# Output of a DFT surrogate for real and hypothetical materials (not first-principles results)

rhombohedral Pt15Sc16VO56 (platinum scandium vanadium oxide) (No. 166), evaluated at temperature T = 300 K
functional: ML-r2SCAN
isochoric heat capacity: 2.8 MJ/(m³ K)

monoclinic Tc2AgP2O8 (No. 5), evaluated at temperature T = 300 K
functional: ML-r2SCAN
isochoric heat capacity: 2.3 MJ/(m³ K)

Ca3AsN (Pnma), at 300 K
functional: ML-r2SCAN+rVV10
isochoric heat capacity: 1.7 MJ/(m³ K)

tetragonal KZn4As3 (potassium zinc arsenide) (No. 123), evaluated at temperature T = 300 K
functional: ML-r2SCAN
isochoric heat capacity: 1.8 MJ/(m³ K)

Sr3Mn2O7 (I4/mmm), at 300 K
functional: ML-r2SCAN+U
isochoric heat capacity: 2.7 MJ/(m³ K)

AlSi3Ge3N (Pm), at 300 K
functional: ML-r2SCAN
isochoric heat capacity: 1.8 MJ/(m³ K)

monoclinic ZrAg2Se2S (No. 13), evaluated at temperature T = 300 K
functional: ML-r2SCAN
isochoric heat capacity: 1.7 MJ/(m³ K)

monoclinic Zn4Mn2HfGeO12 (No. 14), evaluated at temperature T = 300 K
functional: ML-r2SCAN+U
isochoric heat capacity: 3.1 MJ/(m³ K)

tetragonal HgAl2S4 (mercury aluminum sulfide) (No. 121), evaluated at temperature T = 300 K
functional: ML-r2SCAN+rVV10
isochoric heat capacity: 1.6 MJ/(m³ K)

rhombohedral Bi2YbO4F (No. 167), evaluated at temperature T = 300 K
functional: ML-r2SCAN
isochoric heat capacity: 2.3 MJ/(m³ K)

tetragonal Zr2IrGaBi2 intermetallic (No. 122), evaluated at temperature T = 300 K
functional: ML-r2SCAN
isochoric heat capacity: 1.7 MJ/(m³ K)

monoclinic CuMoO4 (copper molybdate) (No. 14), evaluated at temperature T = 300 K
functional: ML-r2SCAN
isochoric heat capacity: 2.3 MJ/(m³ K)

Rb2PbTh2Se6 (C2/m), at 300 K
functional: ML-r2SCAN+rVV10
isochoric heat capacity: 1.2 MJ/(m³ K)

MnInAlTeSe3 (P1), at 300 K
functional: ML-r2SCAN+rVV10
isochoric heat capacity: 1.4 MJ/(m³ K)

tetragonal BaZrP2O8 (No. 119), evaluated at temperature T = 300 K
functional: ML-r2SCAN
isochoric heat capacity: 2.0 MJ/(m³ K)

trigonal BiGa4LaK2S14 (No. 143), evaluated at temperature T = 300 K
functional: ML-r2SCAN+rVV10
isochoric heat capacity: 1.5 MJ/(m³ K)